- Mg2Ga3Ag3HgS9 in P-1: ML-DD-RSH-CAM with spin-orbit coupling predicted E_gap 3.01 eV
- a-Al2O3 with an AlIr overlayer, interfacial oxygen 4.5 nm⁻²: ML-DFT (r2SCAN) (remark: a learned potential made the glass; this method failed a lab check) effective work function (EWF) 4.79 eV
- amorphous Ge30Sb3S28Se39: ML-r²SCAN+D3 (remark: a learned potential made the glass) predicted E_gap (excl. tail states) 1.91 eV
- Pb5Bi17O23(PO4)5 in Cm: ML-DFT (r2SCAN) bulk modulus 50.4 GPa